Machine-learning estimates, not calculations

AlAs, Cd_{Al}–Zn_{Al} pair; ML-estimated HSE06 (remark: shallow levels aren't counted); (1−/2−) defect level above the top of the valence band: 0.29 eV
Si, S_{Si}–Cu_{i} pair; estimated HSE06 (remark: shallow levels aren't counted); (1+/0) defect level above the top of the valence band: 0.83 eV
4H-SiC (P63mc), Mg on Si's site next to interstitial Li; ML-HSE06 (remark: shallow levels aren't counted); (1+/0) defect level above the top of the valence band: 0.27 eV
fluorite CaF2, v_{F}–N_{i} pair; estimated HSE06 (remark: shallow levels aren't counted); (4+/3+) defect level above the top of the valence band: 0.57 eV
h-BN, F_{N}–Fe_{i} pair; ML-estimated HSE06 (remark: shallow levels aren't counted); (1−/2−) defect level above the top of the valence band: 5.49 eV
monoclinic HfO2 (P21/c), substitutional tin on the hafnium site neighboring a vanadium interstitial; surrogate HSE06 (remark: shallow levels aren't counted); (0/1−) defect level above the top of the valence band: 4.26 eV
HfZrO4 (Pc), Mg on Zr's site next to Ti on Hf's site, an ordered alloy; ML-estimated HSE06 (remark: shallow levels aren't counted); (1+/0) defect level above the top of the valence band: 0.74 eV
wurtzite ZnO (P63mc), Ta on Zn's site next to interstitial F; ML-HSE06 (remark: shallow levels aren't counted); (2+/1+) defect level above the top of the valence band: 2.1 eV